A fitted model's guesses (not calculations)

Within ML-DFT-r2SCAN, Sr2AuPd3Sn4 (space group Pm) is found to have a density of 8.2 g/cm³.
Within ML-DFT-PBEsol, Sc2SnPt2 (space group P-6m2) is found to have a density of 11 g/cm³.
Within ML-DFT-r2SCAN, Ca3Zr2In3B9O25 (space group I-4m2) is found to have a density of 4.4 g/cm³.
Na7Se4 (space group Pnma) was studied in ML-DFT-r2SCAN, where its density equals 2.9 g/cm³.
RhPt2Au (space group P4/mmm) was studied in ML-DFT-r2SCAN, where its density equals 18 g/cm³.
Within ML-DFT-r2SCAN, IrCuSi2 (space group P21/m) is found to have a density of 9 g/cm³.
Within ML-DFT-r2SCAN, CaYPd10 (space group Pmmm) is found to have a density of 9 g/cm³.
Within ML-DFT-r2SCAN, Ca4Sn3Ga (space group C2) is found to have a density of 4.2 g/cm³.
Sc4C2As (space group R-3m) was studied in ML-r2SCAN+rVV10, where its density equals 4.0 g/cm³.
MgZr4Si8 (space group C2/m) was studied in ML-DFT-r2SCAN, where its density equals 4.6 g/cm³.
Within ML-DFT-r2SCAN, NpSc5Al3Ru4Rh2 (space group P4/mmm) is found to have a density of 7.6 g/cm³.
Ba6Pt2P (space group C2/m) was studied in ML-r2SCAN+rVV10, where its density equals 4.9 g/cm³.